Properties predicted by machine learning for real and hypothetical materials (not simulated directly):

crystal  space group  case  method  result
Zn₂GaSbTe₂  Cc  (3 3 1̄) facet  ML-r2SCAN+rVV10  γ_surf 0.52 J m⁻²
PrNiGe  Pnma  (1 0 0) facet  ML-DFT-r2SCAN  work function φ 2.28 eV